Surrogate-model predictions

cubic V₃Sb (100)/orthorhombic VB (010) stack by surrogate r2SCAN+rVV10 => work of separation 5.17 J/m²